Approximate values from a learned model for real and hypothetical materials (not simulated directly).

[ML-r2SCAN] AlCa35Sc5Y7 (P-42m): enthalpy of formation = 0.1 eV atom⁻¹
[ML-r2SCAN+rVV10] Br2Cd3ClSb (Pm): enthalpy of formation = -0.7 eV atom⁻¹
[ML-r2SCAN] O5Tc2 (C2/c): enthalpy of formation = -1.5 eV atom⁻¹
[ML-r2SCAN] Ba4Pd3O9 (P1): enthalpy of formation = -1.9 eV atom⁻¹